# Approximate values from a learned model for materials that may not exist (not simulated directly)

formula  symmetry  system  functional  remark  transition level above valence band (+1/0) [eV]
orthorhombic magnesium titanium oxide (MgTiO3)  Ibca, no. 73  Mg_{Ti} defect  ML-HSE06 hybrid DFT  further charges may be stable  0.91
tetragonal titanium copper aluminum telluride (TiCuAl2Te4)  I-42m, no. 121  Rh_{Cu} defect  ML-r2SCAN+rVV10 with HSE06 band edges  further charges may be stable  0.34
hexagonal tungsten bronze-type AlF3  -  O_{F} defect  ML-r2SCAN with HSE06 band edges  further charges may be stable  1.96
monoclinic Mg3Bi4S2O15  P21, no. 4  Al_{Mg} defect  ML-r2SCAN with HSE06 band edges  further charges may be stable  3.73
monoclinic lanthanum aluminum oxide (La4Al2O9)  P21/c, no. 14  Hf_{Al} defect  ML-DD-RSH-CAM  further charges may be stable  6.24
Ba4 K1 O5 Rb1  P2/m  K-on-Rb antisite defect  ML-r2SCAN with HSE06 band edges  further charges may be stable  0.31
tetragonal CaMg3GeN4  I41/a, no. 88  Cu_{Mg} defect  ML-HSE06 hybrid DFT  further charges may be stable  0.51
MgTi2O2(PO4)2  P21/c  Cl on O's site  ML-r2SCAN with HSE06 band edges  further charges may be stable  3.72
cubic calcium oxide (CaO)  Fm-3m, no. 225  Li_{Ca} defect  ML-r2SCAN with HSE06 band edges  further charges may be stable  0.29
tetragonal AgMgPO4  I-4, no. 82  V_{O} defect  ML-r2SCAN with HSE06 band edges  further charges may be stable  1.12
Ba3Y4O9  R-3  N on O's site  ML-r2SCAN with HSE06 band edges  further charges may be stable  1.57
tetragonal Zn2GeSnP4  I-4, no. 82  V_{Sn} defect  ML-r2SCAN with HSE06 band edges  further charges may be stable  0.43
cubic K3OI  Pm-3m, no. 221  F_{O} defect  ML-DD-RSH-CAM  further charges may be stable  3.60
Ba3Sr4O7  Immm  La on Sr's site  ML-DD-RSH-CAM  further charges may be stable  5.31
cubic sodium praseodymium telluride (NaPrTe2)  Fd-3m, no. 227  Gd_{Na} defect  ML-r2SCAN+rVV10 with HSE06 band edges  further charges may be stable; 4f levels left out  1.64
cubic potassium selenide (K2Se)  Fm-3m, no. 225  K_{i} defect  ML-DD-RSH-CAM  further charges may be stable  4.47